| crystal | space group | system | theory | result |
|---|---|---|---|---|
| niobium (Nb) | Im-3m | isolated Si impurity | ML-r²SCAN | enthalpy of dissolution of the solute from its elemental form -1.10 eV |
| CuAuGa | P-62m | - | ML-r²SCAN | incompressibility 129 GPa |
| Ba2CrGa5Ni2Au8 | P-3m1 | - | ML-r²SCAN | plasma frequency 4.07 eV |
| CaCuV4 | F-43m | - | ML-r²SCAN | incompressibility 92 GPa |